Surrogate-model predictions

Crystal & Space group & System & Functional & Remark & Result \\
\hline
bixbyite In$_{2}$O$_{3}$ & Ia$\bar{3}$, cubic & Sn–Mn defect pair (Sn$_{\mathrm{In}}$–Mn$_{\mathrm{i}}$) & ML-predicted hybrid DFT (HSE06) & - & complex binding energy (positive if bound) for (Sn$_{\mathrm{In}}$-Mn$_{\mathrm{i}}$)$^{+1}$ formed from Sn$_{\mathrm{In}}^{+1}$ + Mn$_{\mathrm{i}}^{0}$ -0.01 eV \\
tetragonal SnO & - & F–Si defect pair (FO–SiSn) & ML-hybrid DFT (HSE06) & - & complex binding energy (positive if bound) for Fermi energy at mid-gap 0.08 eV \\
C & Fd-3m & Au on C's site next to interstitial Cu & surrogate hybrid DFT (HSE06) & - & complex binding energy (positive if bound) for (Au$_{\mathrm{C}}$-Cu$_{\mathrm{i}}$)$^{-1}$ formed from Au$_{\mathrm{C}}^{-1}$ + Cu$_{\mathrm{i}}^{0}$ 4.15 eV \\
ordered Hf$_{0.5}$Zr$_{0.5}$O$_{2}$ & Pc, monoclinic & Sc–Zr defect pair (ScHf–ZrHf), ordered alloy & ML-predicted hybrid DFT (HSE06) & - & complex binding energy (positive if bound) for (Sc$_{\mathrm{Hf}}$-Zr$_{\mathrm{Hf}}$)$^{-1}$ formed from Sc$_{\mathrm{Hf}}^{-1}$ + Zr$_{\mathrm{Hf}}^{0}$ 0.03 eV \\
ceria (CeO$_{2}$) & - & Mg–Zn defect pair (MgCe–ZnCe) & surrogate hybrid DFT (HSE06) & - & complex binding energy (positive if bound) for (Mg$_{\mathrm{Ce}}$-Zn$_{\mathrm{Ce}}$)$^{+2}$ formed from Mg$_{\mathrm{Ce}}^{+1}$ + Zn$_{\mathrm{Ce}}^{+1}$ 0.95 eV \\
hexagonal La2O3 & P-3m1 & Cl on O's site next to interstitial H & estimated hybrid DFT (HSE06) & shallow levels aren't counted & (+2/+4) level relative to the valence band maximum 0.37 eV \\
h-BN & P63/mmc & Sc on B's site next to interstitial Ni & estimated hybrid DFT (HSE06) & shallow levels aren't counted & (+1/+2) level's depth below the conduction band minimum 4.91 eV \\
diamond-cubic Ge & Fd$\bar{3}$m, cubic & C–Sb defect pair (CGe–SbGe) & ML-predicted hybrid DFT (HSE06) & shallow levels aren't counted & (0/+1) level's depth below the conduction band minimum 0.11 eV \\
hexagonal GeO$_{2}$ & - & Br–Zn defect pair (BrO–ZnGe) & ML-predicted hybrid DFT (HSE06) & - & complex binding energy (positive if bound) for (Br$_{\mathrm{O}}$-Zn$_{\mathrm{Ge}}$)$^{+2}$ formed from Br$_{\mathrm{O}}^{+1}$ + Zn$_{\mathrm{Ge}}^{+1}$ 1.25 eV \\
polar orthorhombic HfO$_{2}$ & Pca2$_{1}$, orthorhombic & vacancy–Mn defect pair (Va$_{\mathrm{Hf}}$–Mn$_{\mathrm{i}}$) & ML-predicted hybrid DFT (HSE06) & - & complex binding energy (positive if bound) for (Va$_{\mathrm{Hf}}$-Mn$_{\mathrm{i}}$)$^{0}$ formed from Va$_{\mathrm{Hf}}^{-2}$ + Mn$_{\mathrm{i}}^{+2}$ 5.32 eV \\
beta-Si3N4 & P63/m & Ge on Si's site next to interstitial Be & ML-predicted hybrid DFT (HSE06) & shallow levels aren't counted & (0/+2) level relative to the valence band maximum 2.65 eV \\
CaF$_{2}$ & Fm$\bar{3}$m, cubic & diffusion of interstitial Pt, fluorite-type, 2+ charge state & ML-estimated hybrid DFT (HSE06) & - & migration barrier 2.2 eV \\
zinc-blende GaAs & - & Si–Be defect pair (Si$_{\mathrm{Ga}}$–Be$_{\mathrm{i}}$) & estimated hybrid DFT (HSE06) & - & complex binding energy (positive if bound) for (Si$_{\mathrm{Ga}}$-Be$_{\mathrm{i}}$)$^{+3}$ formed from Si$_{\mathrm{Ga}}^{+1}$ + Be$_{\mathrm{i}}^{+2}$ -0.71 eV \\
theta-Al$_{2}$O$_{3}$ & - & Sn–Ti defect pair (SnAl–TiAl) & ML-estimated hybrid DFT (HSE06) & shallow levels aren't counted & (-2/-1) level relative to the valence band maximum 6.2 eV \\
InP & F$\bar{4}$3m, cubic & diffusion of interstitial Ni, zinc-blende, neutral charge state & estimated DFT (r2SCAN) & - & migration barrier 0.74 eV \\
wurtzite GaN & P6$_{3}$mc, hexagonal & Zr–H defect pair (Zr$_{\mathrm{Ga}}$–H$_{\mathrm{i}}$) & estimated hybrid DFT (HSE06) & - & complex binding energy (positive if bound) for (Zr$_{\mathrm{Ga}}$-H$_{\mathrm{i}}$)$^{+2}$ formed from Zr$_{\mathrm{Ga}}^{+1}$ + H$_{\mathrm{i}}^{+1}$ -0.24 eV \\
ZnO & P63mc & Co migration by the interstitial mechanism, wurtzite, charge +1 & estimated hybrid DFT (HSE06) & - & migration barrier 0.8 eV \\
w-AlN & - & Al–Mg defect pair (AlN–MgAl) & ML-hybrid DFT (HSE06) & - & complex binding energy (positive if bound) for neutral defects 3.32 eV \\
cubic Sc$_{2}$O$_{3}$ & Ia$\bar{3}$, cubic & Sn–Sn defect pair (SnSc–SnSc) & surrogate hybrid DFT (HSE06) & - & complex binding energy (positive if bound) for (Sn$_{\mathrm{Sc}}$-Sn$_{\mathrm{Sc}}$)$^{+2}$ formed from Sn$_{\mathrm{Sc}}^{+1}$ + Sn$_{\mathrm{Sc}}^{+1}$ -0.23 eV \\
m-ZrO$_{2}$ & - & Ta–Na defect pair (Ta$_{\mathrm{Zr}}$–Na$_{\mathrm{i}}$) & ML-predicted hybrid DFT (HSE06) & shallow levels aren't counted & (+1/+2) level's depth below the conduction band minimum 0.87 eV \\
anatase TiO$_{2}$ & - & Li–vacancy defect pair (LiTi–VTi) & ML-predicted hybrid DFT (HSE06) & - & complex binding energy (positive if bound) for (Li$_{\mathrm{Ti}}$-Va$_{\mathrm{Ti}}$)$^{-3}$ formed from Li$_{\mathrm{Ti}}^{-3}$ + Va$_{\mathrm{Ti}}^{0}$ 0.49 eV \\
SiC & F$\bar{4}$3m, cubic & diffusion of the Mo$_{\mathrm{C}}$-Va$_{\mathrm{C}}$ complex, 3C, 1+ charge state & ML-predicted DFT (r2SCAN) & - & migration barrier 5.71 eV \\
TiN & Fm$\bar{3}$m, cubic & diffusion of the O$_{\mathrm{Ti}}$-Va$_{\mathrm{Ti}}$ complex, rock-salt & ML-DFT (r2SCAN) & - & migration barrier 3.75 eV \\
c-Si & - & S–Na defect pair (S$_{\mathrm{Si}}$–Na$_{\mathrm{i}}$) & ML-predicted hybrid DFT (HSE06) & shallow levels aren't counted & (+1/+2) level relative to the valence band maximum 0.09 eV \\